Estimates, from a fitted model

For each compound: ML-estimated refractive index; ML-estimated Debye temperature [K]; ML-estimated melting temperature [K]; ML-estimated hardness [GPa]
cadmium copper sulfide (Cd₀.₈Cu₀.₂S): 2.5 226 1448 1.49
Li6Si2S3O16: 1.5 555 1065 3.61
strontium lanthanum vanadium oxide (Sr₂LaV₃O₁₁): 1.9 360 1460 4.70
Pb0.621Cd0.06Ca0.24Sr0.079F2: 1.7 259 1073 1.69
Li₄Eu₁₆TeO₂₈: 2.1 363 1960 7.5
Be0.49Zn0.51Se: 2.4 341 1630 2.99
Na₃CuAsNO₇: 1.6 327 857 1.93
ScP2H4NO7: 1.6 454 827 3.69